KTaO3 (100) on cubic GeTe (100) by ML-r²SCAN+rVV10 (remark: this method failed a lab check) → ideal work of separation 0.4 J/m^2
Zn3Mo2O9 (10-2) on ZnSe2 (110) by ML-r²SCAN+rVV10 (remark: this method failed a lab check) → ideal work of separation 0.5 J/m^2